Wherever a method is named below, the value is a machine-learned estimate of what it would give, not a calculation or measurement. Some random noise has been added.

At the surrogate HSE06 level, the binding energy (neutral pair relative to its separate neutral parts, positive if bound) for an empty Ge lattice site with vanadium at an interstitial site as its nearest neighbour in SiGe, ordered as zinc blende (the real alloy is random) is 2.8 eV.
Turning to a complex of an extra Li atom between lattice sites and substitutional Nb at nearest-neighbour separation in silicon, the surrogate HSE06 pair binding strength (energy by which the neutral pair lies below its separate neutral constituents) amounts to 0.9 eV.
What does surrogate HSE06 give for the total vacancy-dopant binding energy of a dopant-vacancy complex of composition S4V in Si (Fd-3m) (remark: all defects neutral)? 10.96 eV.
The surrogate HSE06 number for the full dissociation energy (cost of separating the cluster into a vacancy and individual dopants, all neutral) of a vacancy whose nearest neighbours include one B and three Zn in Ge (Fd-3m) is about 3.0 eV.
Based on surrogate HSE06, the interstitial trapping energy for the complex formed when a single Ti interstitial joins a vacancy with four C on neighbouring lattice sites in silicon (remark: all defects neutral) is estimated at about 4.2 eV.
